Surrogate-model predictions

{"formula": "SrRuO₃(100) on BaMgF₄(010)", "xc": "ML-r2SCAN+rVV10", "remark": "this method failed a lab check: work of separation", "separation work [J/m^2]": 1.2}
{"formula": "Cmcm Hf3AlN(021) on P-3m1 SrMg2N2(0001)", "xc": "ML-r2SCAN+rVV10", "remark": "this method failed a lab check: work of separation", "separation work [J/m^2]": 2.1}
{"formula": "Ir₃Si(101) on Co₂B(101)", "xc": "ML-r2SCAN+rVV10", "separation work [J/m^2]": 4.6}
{"formula": "Bi₄Se₃(0001) on TaO₂(100)", "xc": "ML-r2SCAN+rVV10", "separation work [J/m^2]": 0.3}